In place of calculations or measurements, all entries below give a machine-learned model's estimate of what the named method would yield. Some random noise has been added.

The predicted pair stabilization energy (energy saved by combining two neutral defects into a neutral complex) for a pair of adjacent defects in ML MoS2 comprising one B atom adsorbed on the sheet and Nb at a site normally held by Mo, using ML-predicted DFT-HSE06, is 1.8 eV.
Going by ML-predicted DFT-r2SCAN, the relaxed work of separation for Pd (001) on YTaO4 (010) with 2.8e14 C atoms per square centimetre trapped beneath the film (remark: not checked against measurements) should be 0.4 J/m².
The short answer is that the ML-predicted DFT-HSE06 stepwise interstitial binding energy for the Nb interstitial added to a single P3V defect in diamond cubic Si (Fd-3m) (remark: all defects neutral) is 2.55 eV.
According to ML-predicted DFT-r2SCAN, the relaxed work of separation for Au (001) on IrO2 (101) with Mg at a coverage of 1.08 ML trapped beneath the film (remark: not checked against measurements) equals 2.8 J/m².
The ML-predicted DFT-HSE06 prediction for the total vacancy-dopant binding energy of a monovacancy with two Al and two Mg substituted in its first shell in diamond cubic Si (Fd-3m) (remark: all defects neutral) is about 5.58 eV.
For the work of separation (relaxed, with the impurity staying on whichever surface gives the lower energy) for Na (110) on SrF2 (111) with S at 2.8 atoms per nm² between them (remark: not checked against measurements), the ML-predicted DFT-r2SCAN value is 0.6 J/m².
Modelling a vacancy of O next to interstitial vanadium in ceria (CeO2) (Fm-3m) with ML-predicted DFT-HSE06, one finds that the binding energy (positive if they attract) (between neutral defects) is about 1.1 eV.
The binding energy (neutral defects, > 0 is attractive) that ML-predicted DFT-HSE06 assigns to the aluminum-palladium pair (Al(Zr)–Pd(Zr)) in ordered Hf₀.₅Zr₀.₅O₂ (Pc, ordered alloy structure) is 1.1 eV.
